## amorphous Nd<sub>0.8</sub>Ta<sub>0.2</sub>O<sub>1.7</sub>/gallium nitride stack
ML-r2SCAN with hybrid band edges results
remark: a learned potential made the glass; this method failed a lab check; 4f levels left out
conduction band discontinuity (barrier for electrons): 1.6 eV

## amorphous Si<sub>0.7</sub>La<sub>0.3</sub>O<sub>1.85</sub>/1L-MoSe<sub>2</sub> stack
ML-r2SCAN with hybrid band edges results
remark: a learned potential made the glass; this method failed a lab check
conduction band discontinuity (barrier for electrons): 2.6 eV

## amorphous Si0.6Nb0.4O2.2 on 4H-SiC
ML-r2SCAN with hybrid band edges results
remark: a learned potential made the glass; this method failed a lab check
conduction band discontinuity (barrier for electrons): 0.7 eV

## amorphous Sn<sub>x</sub>Hf<sub>1−x</sub>O<sub>2</sub> (x = 0.9)/1L-MoS<sub>2</sub> stack
ML-r2SCAN with hybrid band edges results
remark: a learned potential made the glass; this method failed a lab check
conduction band discontinuity (barrier for electrons): -1.2 eV

## amorphous Y<sub>0.9</sub>Ge<sub>0.1</sub>O<sub>1.55</sub>/1L-MoS<sub>2</sub> stack
ML-r2SCAN with hybrid band edges results
remark: a learned potential made the glass; this method failed a lab check
conduction band discontinuity (barrier for electrons): 3.3 eV

## amorphous P0.7La0.3O2.2 on SiGe3
ML-r2SCAN with hybrid band edges results
remark: a learned potential made the glass; this method failed a lab check
conduction band discontinuity (barrier for electrons): 4.2 eV

## amorphous zirconia/SiGe<sub>3</sub> stack
ML-r2SCAN with hybrid band edges results
remark: a learned potential made the glass; this method failed a lab check
conduction band discontinuity (barrier for electrons): 1.8 eV

## amorphous TaO<sub>2.14</sub>N<sub>0.24</sub>/1L-WSe<sub>2</sub> stack
ML-r2SCAN with hybrid band edges results
remark: a learned potential made the glass; this method failed a lab check
conduction band discontinuity (barrier for electrons): 0.1 eV